{"formula": "interface of ZnS0.3125Se0.6875 with GaAs0.6875P0.3125 on a (001) InP substrate", "xc": "ML-HSE06 with spin–orbit coupling", "remark": "this method failed a lab check", "conduction-band offset (GaAs0.6875P0.3125 minus ZnS0.3125Se0.6875) [eV]": -0.17}
{"formula": "interface of AlAs with Si0.34375Ge0.65625 on a (001) GaP substrate", "xc": "ML-HSE06 with spin–orbit coupling", "remark": "this method failed a lab check", "conduction-band offset (Si0.34375Ge0.65625 minus AlAs) [eV]": 0.21}
{"formula": "interface of Al0.5625Ga0.4375P with InP on a (001) GaAs substrate", "xc": "ML-HSE06 with spin–orbit coupling", "remark": "this method failed a lab check", "conduction-band offset (InP minus Al0.5625Ga0.4375P) [eV]": -0.07}
{"formula": "interface of In0.375Al0.625As with In0.3125Al0.6875As on a (001) InAs0.125P0.875 substrate", "xc": "ML-HSE06 with spin–orbit coupling", "remark": "this method failed a lab check", "conduction-band offset (In0.3125Al0.6875As minus In0.375Al0.625As) [eV]": 0.09}
{"formula": "interface of In0.4375Al0.5625As with In0.5625Ga0.4375As on a (110) GaAs substrate", "xc": "ML-HSE06 with spin–orbit coupling", "remark": "this method failed a lab check", "conduction-band offset (In0.5625Ga0.4375As minus In0.4375Al0.5625As) [eV]": -0.42}
{"formula": "interface of In0.5Ga0.5As with Hg0.125Zn0.3125Mg0.5625S0.125Se0.875 on a (001) InP substrate", "xc": "ML-HSE06 with spin–orbit coupling", "remark": "this method failed a lab check", "conduction-band offset (Hg0.125Zn0.3125Mg0.5625S0.125Se0.875 minus In0.5Ga0.5As) [eV]": 0.54}
{"formula": "interface of InP with HgSe on a (110) MgSe substrate", "xc": "ML-HSE06 with spin–orbit coupling", "remark": "this method failed a lab check", "conduction-band offset (HgSe minus InP) [eV]": -0.91}
{"formula": "interface of Hg0.25Zn0.75Se with Zn0.9375Mg0.0625Se on a (001) GaAs substrate", "xc": "ML-HSE06 with spin–orbit coupling", "remark": "this method failed a lab check", "conduction-band offset (Zn0.9375Mg0.0625Se minus Hg0.25Zn0.75Se) [eV]": 0.64}